Approximate values from a learned model for known or invented materials (not first-principles results)

Crystal	Symmetry	Case	Theory	Remark	Result
Be2Co2Li2B5(101) surface	Fmmm	-	ML-r2SCAN	-	electron work function 3.95 eV
ordered Mg0.125Zn0.875Se	F-43m	Se diffusing interstitially, path: the easiest	ML-r2SCAN on a learned potential's paths	-	migration energy 0.27 eV
MoVSiO5	C2/c	-	ML-r2SCAN+U	-	CBM effective mass 3.1 mₑ
chrome carbide (100) (Pnma) contact on copper zinc germanium selenide (001) (I-42m)	-	-	ML-r2SCAN+rVV10 with HSE06 band edges	this method failed a lab check	n-type SBH 0.30 eV
Zn3B2Te6S4	Cm	-	ML-r2SCAN and r2SCAN+rVV10	-	static dielectric constant κ 12.5
PuPHF8	C2/m	-	ML-HSE06	-	predicted band-gap energy 3.70 eV
NiTcGa2GeB	I4	-	ML-r2SCAN, quasi-harmonic to first order	-	mean linear thermal expansion coefficient at 300 K from r2SCAN 10.5 ppm/K
ZnGe2TePtS8	C2/m	-	ML-r2SCAN and r2SCAN+rVV10	-	static dielectric constant κ 13.6
Au3Sb/amorphous alumina	-	-	ML-r2SCAN	a learned potential made the glass	rigid work of separation 0.43 J m-2
Co2Ba2SiC	Immm	-	ML-r2SCAN	-	plasma frequency ω_p 2.27 eV
TiAlYCaO6	Pc	-	ML-HSE06	-	clamped-ion dielectric permittivity ε(∞) 4.23
cobalt(0001) on a zinc fluoride (100) substrate	-	-	ML-r2SCAN+rVV10 with HSE06 band edges	-	n-type SBH 1.90 eV
SnIrMg	P4/nmm	-	ML-r2SCAN	-	ħω_p (r²SCAN) 4.47 eV
Zr3Si2 contact on 4H-SiC(0001)	-	-	ML-r2SCAN with HSE06 band edges	this method failed a lab check	n-type SBH 0.97 eV
HfNi2Ga on InGaP2(110)	-	-	ML-r2SCAN	-	interfacial energy γ 0.44 J m-2
AuMn2LaTe2O12	C2/c	-	ML-r2SCAN+U and HSE06	-	static dielectric constant κ 11.9